ML-r²SCAN+U gives CaCuO3 (No. 148) (at 300 K) a frequency below which phonons contribute 50% of κL of 71.3 cm^-1. ML-r²SCAN+U gives BiNi2YO6 (R3) (at 300 K) a frequency below which phonons contribute 50% of κL of 54.7 cm^-1. ML-r²SCAN+rVV10 predicts that LiGa3Te4 (No. 186) (at 300 K) has a frequency below which phonons contribute 50% of κL of 39.2 cm^-1. ML-r²SCAN gives KIn(SO4)2 (No. 148) (at 300 K) a frequency below which phonons contribute 50% of κL of 47.2 cm^-1. ML-r²SCAN predicts that Cu2CaSiSe2S2 (Fmm2) (at 300 K) has a frequency below which phonons contribute 50% of κL of 35.7 cm^-1. ML-r²SCAN gives Y3RbVS7 (No. 9) (at 300 K) a frequency below which phonons contribute 50% of κL of 35.4 cm^-1. ML-r²SCAN+rVV10 predicts that HgCdS2 (P3m1) (at 300 K) has a frequency below which phonons contribute 50% of κL of 51.1 cm^-1. ML-r²SCAN+rVV10 gives MgBeTe2 (No. 156) (at 300 K) a frequency below which phonons contribute 50% of κL of 51.6 cm^-1. ML-r²SCAN+U gives CeAuO3 (P21/m) (at 300 K) a frequency below which phonons contribute 50% of κL of 55.6 cm^-1. ML-r²SCAN+rVV10 predicts that CaBiAgTe3 (No. 11) (at 300 K) has a frequency below which phonons contribute 50% of κL of 21.2 cm^-1. ML-r²SCAN+rVV10 gives RbGd2CuO4 (No. 63) (at 300 K) a frequency below which phonons contribute 50% of κL of 50.5 cm^-1. ML-r²SCAN gives diboron trisulfide (B2S3) (No. 9) (at 300 K) a frequency below which phonons contribute 50% of κL of 94 cm^-1. ML-r²SCAN predicts that yttrium polyphosphate (YP3O9) (No. 14) (at 300 K) has a frequency below which phonons contribute 50% of κL of 49.0 cm^-1. ML-r²SCAN+rVV10 predicts that TbMnPO4F2 (P21/c) (at 300 K) has a frequency below which phonons contribute 50% of κL of 52.1 cm^-1. ML-r²SCAN+U+rVV10 gives CoGe(BO3)2 (No. 22) (at 300 K) a frequency below which phonons contribute 50% of κL of 95 cm^-1. ML-r²SCAN predicts that NaSi2BO6 (No. 15) (at 300 K) has a frequency below which phonons contribute 50% of κL of 94 cm^-1. ML-r²SCAN+rVV10 predicts that Ag2MgP2Te6 (C2/c) (at 300 K) has a frequency below which phonons contribute 50% of κL of 22.3 cm^-1. ML-r²SCAN+U predicts that CaCrO(PO4) (No. 15) (at 300 K) has a frequency below which phonons contribute 50% of κL of 107 cm^-1. ML-r²SCAN predicts that NaYbMnO4 (No. 62) (at 300 K) has a frequency below which phonons contribute 50% of κL of 61.4 cm^-1. ML-r²SCAN+U gives BaSrMnO4 (No. 107) (at 300 K) a frequency below which phonons contribute 50% of κL of 65.4 cm^-1. ML-r²SCAN predicts that CaNdAlO4 (No. 62) (at 300 K) has a frequency below which phonons contribute 50% of κL of 59.3 cm^-1. ML-r²SCAN+rVV10 gives germanium(IV) sulfide (GeS2) (No. 166) (at 300 K) a frequency below which phonons contribute 50% of κL of 71.4 cm^-1. ML-r²SCAN+rVV10 predicts that Ca2Al2Se5 (No. 164) (at 300 K) has a frequency below which phonons contribute 50% of κL of 61.7 cm^-1. ML-r²SCAN gives Li13MgScZr6N14 (No. 143) (at 300 K) a frequency below which phonons contribute 50% of κL of 78.4 cm^-1. ML-r²SCAN predicts that selenium(VI) oxide (SeO3) (No. 2) (at 300 K) has a frequency below which phonons contribute 50% of κL of 64.1 cm^-1. ML-r²SCAN predicts that Rb2LaBiSe4 (No. 10) (at 300 K) has a frequency below which phonons contribute 50% of κL of 37.5 cm^-1. ML-r²SCAN+rVV10 gives MgHg2ZnTe4 (No. 121) (at 300 K) a frequency below which phonons contribute 50% of κL of 22.9 cm^-1. ML-r²SCAN gives K7Na7Sb2O12 (No. 7) (at 300 K) a frequency below which phonons contribute 50% of κL of 43.0 cm^-1. ML-r²SCAN gives ScGa3(BO3)4 (No. 155) (at 300 K) a frequency below which phonons contribute 50% of κL of 100 cm^-1. ML-r²SCAN predicts that KGdCr2O8 (No. 15) (at 300 K) has a frequency below which phonons contribute 50% of κL of 46.9 cm^-1. ML-r²SCAN+rVV10 gives Mn3VSe4 (Cmm2) (at 300 K) a frequency below which phonons contribute 50% of κL of 34.4 cm^-1. ML-r²SCAN predicts that TiLuNbO6 (P42nm) (at 300 K) has a frequency below which phonons contribute 50% of κL of 65.7 cm^-1.